Surrogate-model predictions

When a single W atom replacing Hf with S on the O sublattice as its nearest neighbour in polar orthorhombic HfO2 (Pca21) is calculated with ML-predicted HSE06, the pair binding energy at total charge -2 is 1.2 eV.
We ran surrogate HSE06 on a nearest-neighbor pair of a nickel atom at an interstitial site and a silicon atom occupying a carbon site in cubic diamond (C) and found that its energy lowering upon pairing, Si_C(0) + Ni_i(+1) → Si_C–Ni_i(+1) is 0.16 eV.
When a Ca_Si substitution beside C at an O site in α-quartz SiO2 is calculated with ML-HSE06, the fixed-charge binding energy (q = +2) is 7.65 eV.
When the Li interstitial adjacent to the Be interstitial in silicon is calculated with surrogate HSE06, the equilibrium binding energy at mid-gap is 0.45 eV.
When a complex of Sn replacing a C atom and the Si vacancy in beta-SiC is calculated with surrogate HSE06, the binding energy evaluated at the conduction band's bottom is 4.03 eV.
When the Si monovacancy adjacent to a single Te atom replacing O in HfSiO4 (I41/amd) is calculated with estimated HSE06, the neutral complex dissociation energy is 7 eV.
We ran ML-predicted HSE06 on the Ge_Al-Lu_Al complex in wurtzite AlN and found that its binding energy of the complex formed via Ge_Al(+1) + Lu_Al(0) → Ge_Al–Lu_Al(+1) is 0.02 eV.
We ran ML-HSE06 on P on the Be sublattice directly beside substitutional C on the Be site in wurtzite BeO (P63mc) and found that its charge-conserving binding energy for C_Be(-2) + P_Be(-3) → C_Be–P_Be(-5) is 1.23 eV.
When C on Cu's site next to interstitial K in cuprite Cu2O is calculated with ML-estimated HSE06, the neutral binding energy is 1.7 eV.
When a nearest-neighbor pair of a Mn_i interstitial and calcium replacing a hafnium atom in HfZrO4 (Pc) (an ordered alloy) is calculated with ML-HSE06, the binding energy (positive if they attract) (Ca_Hf(-1) + Mn_i(+4) → Ca_Hf–Mn_i(+3)) is 2.16 eV.
We ran ML-predicted HSE06 on the nearest-neighbour configuration of Mg occupying one Ga site and one Te atom in place of a host N atom in wurtzite GaN (P63mc) and found that its energy lowering upon pairing, Mg_Ga(-1) + Te_N(+1) → Mg_Ga–Te_N(0) is 0.76 eV.
When an Al atom occupying an In site next to Fe at an In site in ZB InP is calculated with ML-predicted HSE06, the complex binding energy, Al_In(0) + Fe_In(0) → Al_In–Fe_In(0) is -0.01 eV.
When N occupying one O site immediately neighbouring a single Se atom replacing O in bixbyite In2O3 (Ia-3) is calculated with estimated HSE06, the association energy for N_O(+3) + Se_O(0) → N_O–Se_O(+3) is 0.73 eV.
When the In_Ti-La_Ti complex in anatase TiO2 is calculated with estimated HSE06, the binding energy for all-neutral constituents is 0.46 eV.
We ran ML-HSE06 on Ta on Zn's site next to interstitial Fe in ZnTe (F-43m) and found that its binding energy of the 0 complex is 0.32 eV.
We ran ML-HSE06 on a complex of Sn substituting for Si and Sn at a Si site in β-Si3N4 and found that its energy gain upon Sn_Si(-2) + Sn_Si(0) → Sn_Si–Sn_Si(-2) is 0.15 eV.
We ran surrogate HSE06 on Zr on Mo's site next to interstitial Mo in bulk 2H-MoS2 and found that its binding energy (positive if they attract) (Zr_Mo(-2) + Mo_i(+2) → Zr_Mo–Mo_i(0)) is 2.02 eV.
When Zr at a Cd site beside substitutional Cl on the Te sublattice in zinc-blende CdTe is calculated with ML-predicted HSE06, the binding energy (positive if they attract) (Fermi level at the valence band's top) is -0.58 eV.
We ran ML-HSE06 on the C_O-F_O pair in wurtzite ZnO and found that its binding energy (Fermi level at the valence band's top) is -1.47 eV.
When the Ni_Ga-H_i complex in β-Ga2O3 is calculated with ML-estimated HSE06, the equilibrium binding energy at mid-gap is 0.85 eV.
We ran ML-HSE06 on a Fe_Ga substitution paired with an yttrium atom occupying a zinc site in InGaZnO4 (P2/m) (an ordered alloy) and found that its energy lowering upon pairing, Fe_Ga(-1) + Y_Zn(+1) → Fe_Ga–Y_Zn(0) is 0.55 eV.
When B replacing a Ge atom paired with a Cu interstitial in zinc-blende SiGe (F-43m) (an ordered alloy) is calculated with surrogate HSE06, the binding energy of the pair in charge state 0 is 0.5 eV.
When the Sc_Ga substitutional defect immediately neighbouring substitutional Be on the Ga site in zinc-blende GaAs (F-43m) is calculated with surrogate HSE06, the binding energy associated with Be_Ga(-1) + Sc_Ga(0) → Be_Ga–Sc_Ga(-1) is 0.03 eV.
We ran surrogate HSE06 on a nearest-neighbor pair of a phosphorus atom occupying an aluminum site and a Mn_La substitution in rhombohedral LaAlO3 and found that its binding energy of the complex formed via Mn_La(+2) + P_Al(+2) → Mn_La–P_Al(+4) is -0.19 eV.